# Estimates from a network trained on simulations for known or invented materials (not first-principles results)

| compound | symmetry | system | method | VBM depth below vacuum [eV] |
|---|---|---|---|---|
| CsMo₂O₆F(001) | C2, #5 | - | ML-r2SCAN+rVV10 | 7.29 |
| Rb₃InAs₂(111̄) | C2/c, #15 | - | ML-r²SCAN | 2.48 |
| Mg2HgTe3 | Cmc21 | (100) surface | ML-r²SCAN | 6.00 |
| C₆H₁₂N₂O₈S₃Zn(001) | P2₁, #4 | - | ML-r2SCAN+U+rVV10 | 6.30 |
| Cd3In2Te6 | R3 | (11-23) surface | ML-r2SCAN+rVV10 | 5.42 |
| InNpAl₂Te₃(100) | C2/m, #12 | - | ML-r2SCAN+rVV10 | 4.30 |
| Pb₂In₃Cl₇(100) | Cmc2₁, #36 | - | ML-r²SCAN | 5.99 |
| TlSbS2 | R-3 | (0001) surface | ML-r²SCAN | 4.63 |